## B8NbO6 [P-1]
ML-r²SCAN shifted to the HSE06 gap results
onset of direct absorption at 1 per μm: 1.52 eV

## La1 O9 Sb3 [P21/c]
ML-r²SCAN shifted to the HSE06 gap results
onset of direct absorption at 1 per μm: 4.22 eV

## Ba1 Ca1 F6 V1 [P-31c]
ML-r²SCAN+U shifted to the HSE06 gap results
onset of direct absorption at 1 per μm: 5.64 eV

## I1 Mn2 O8 Y1 [Cmmm]
ML-r²SCAN shifted to the HSE06 gap results
onset of direct absorption at 1 per μm: 2.33 eV